Surrogate-model predictions

[surrogate r2SCAN] SiC (P63mc), Mn migration by the interstitial mechanism, 4H, charge +1: rate-limiting migration barrier = 3.27 eV